Surrogate-model predictions

ML-estimated r²SCAN+rVV10 gives tetragonal dititanium nitride (110)/cubic niobium carbide (100) a W_sep of 3.39 J m-2.

ML-estimated r²SCAN+rVV10 gives P-4m2 AlGaAs2(001) [zincblende (100)] on F-43m AlAs(100) a W_sep of 1.86 J m-2.

ML-estimated r²SCAN+rVV10 predicts that hexagonal dihafnium sulfide (10-10)/tetragonal magnesium fluoride (110) (remark: this method failed a lab check: work of separation) has a W_sep of 0.48 J m-2.

ML-estimated r²SCAN+rVV10 gives lead(111) on molybdenum monoboride (110) (α-MoB structure) (remark: this method has passed no lab check, and failed one on pairs that react) a W_sep of 1.7 J m-2.

ML-estimated r²SCAN+rVV10 gives orthorhombic copper germanium telluride (010)/cubic barium stannate (100) (remark: this method failed a lab check: work of separation) a W_sep of 0.59 J m-2.

ML-estimated r²SCAN+rVV10 predicts that orthorhombic nickel monosilicide (011)/tetragonal potassium tetrachloropalladate(II) (111) (remark: this method failed a lab check: work of separation) has a W_sep of 1.34 J m-2.

ML-estimated r²SCAN+rVV10 predicts that M'-GdTaO4(001)/cubic hafnium oxide (110) has a W_sep of 1.77 J m-2.

ML-estimated r²SCAN+rVV10 predicts that PbFCl-type barium hydride bromide (001)/cubic potassium bromide (110) has a W_sep of 0.3 J m-2.

ML-estimated r²SCAN+rVV10 gives tetragonal thulium oxyiodide (001)/trigonal CaZn2P2(10-11) a W_sep of 0.37 J m-2.

ML-estimated r²SCAN+rVV10 gives Cmcm TiSi2(010) on Pnma Ca2Sn(001) (remark: this method failed a lab check: work of separation) a W_sep of 1.56 J m-2.

ML-estimated r²SCAN+rVV10 gives tetragonal barium trisulfide (101)/cubic lead telluride (111) a W_sep of 0.48 J m-2.

ML-estimated r²SCAN+rVV10 predicts that Pm-3m CuAu3(100) on P-6m2 TaN(11-20) has a W_sep of 3.19 J m-2.

ML-estimated r²SCAN+rVV10 predicts that cubic hafnium nitride (100)/A15 Nb3Te(100) has a W_sep of 2.82 J m-2.

ML-estimated r²SCAN+rVV10 predicts that hexagonal NbAu2(11-20)/cubic HfRu(110) has a W_sep of 4.44 J m-2.

ML-estimated r²SCAN+rVV10 gives cubic potassium hexachlorostannate (110)/cubic cadmium fluoride (111) a W_sep of 0.3 J m-2.

ML-estimated r²SCAN+rVV10 gives trigonal SrMg2N2(0001)/orthorhombic barium carbonate (001) a W_sep of 0.71 J m-2.

ML-estimated r²SCAN+rVV10 predicts that orthorhombic calcium chloride (110)/cubic indium arsenide (100) has a W_sep of 0.36 J m-2.

ML-estimated r²SCAN+rVV10 gives tetragonal zinc cyanamide (110)/rhombohedral cesium dichloroiodide (11-20) a W_sep of 0.25 J m-2.

ML-estimated r²SCAN+rVV10 gives fcc gold(110)/monoclinic neodymium diselenide (100) (remark: this method failed a lab check: work of separation) a W_sep of 1.09 J m-2.

ML-estimated r²SCAN+rVV10 predicts that cubic carbon(111)/monoclinic PbTi3O7(001) has a W_sep of 2.19 J m-2.

ML-estimated r²SCAN+rVV10 predicts that cubic SrHg(100)/perovskite lanthanum rhodate (001) (remark: this method failed a lab check: work of separation) has a W_sep of 2.96 J m-2.

ML-estimated r²SCAN+rVV10 predicts that orthorhombic Pd3Te2(110)/tetragonal titanium aluminide (110) has a W_sep of 3.14 J m-2.

ML-estimated r²SCAN+rVV10 gives pyroxene-type BiGaO3(001)/orthorhombic AlGaN2(100) [wurtzite (11-20)] a W_sep of 2.71 J m-2.

ML-estimated r²SCAN+rVV10 gives fcc cobalt(100)/orthorhombic titanium monosilicide (110) a W_sep of 4.13 J m-2.

ML-estimated r²SCAN+rVV10 gives hexagonal Zr5Si3(10-10)/cubic iron(100) a W_sep of 3.64 J m-2.

ML-estimated r²SCAN+rVV10 predicts that tetragonal Ti4O5(100)/tetragonal niobium phosphide (001) has a W_sep of 3.47 J m-2.

ML-estimated r²SCAN+rVV10 predicts that trigonal tantalum hemicarbide (10-10)/cubic gallium antimonide (100) (remark: this method failed a lab check: work of separation) has a W_sep of 3.37 J m-2.

ML-estimated r²SCAN+rVV10 gives Pa-3 PdAs2(100) on Pm-3m NiAl(110) a W_sep of 1.87 J m-2.

ML-estimated r²SCAN+rVV10 gives Pm-3m ScRh3(100) on P6/mmm VB2(10-12) a W_sep of 5.19 J m-2.

ML-estimated r²SCAN+rVV10 gives cubic niobium monoxide (100)/cubic calcium selenide (100) (remark: this method failed a lab check: work of separation) a W_sep of 1.36 J m-2.

ML-estimated r²SCAN+rVV10 gives iridium(001) on tin dioxide (100) (rutile structure) (remark: this method failed a lab check: a work of adhesion's change between two substrates) a W_sep of 2.39 J m-2.

ML-estimated r²SCAN+rVV10 predicts that antiperovskite Ti3AlN(100)/cubic scandium antimonide (100) has a W_sep of 3.05 J m-2.